| crystal | theory | remark | result |
|---|---|---|---|
| SrZr0.25Ti0.75O3/LaAl0.5Sc0.5O3 on Ba0.5Sr0.5Zr0.75Sn0.25O3(001) | an ML model of a dielectric-dependent hybrid with spin–orbit coupling | this method failed a lab check | electron barrier from SrZr₀.₂₅Ti₀.₇₅O₃ into LaAl₀.₅Sc₀.₅O₃ 2.4 eV |
| YCuO₂(11-22)/SrS(100) heterojunction | ML-r²SCAN+rVV10 with HSE06 band edges | - | hole barrier from YCuO₂ into SrS 0.0 eV |